Learned estimates of DFT results for known or invented materials (not calculations).

We ran ML-r2SCAN+rVV10 on Ag2ScAlTe4 (I-4) (remark: without LO-TO splitting) and found that its highest-frequency Γ mode without LO–TO splitting is 303 cm⁻¹.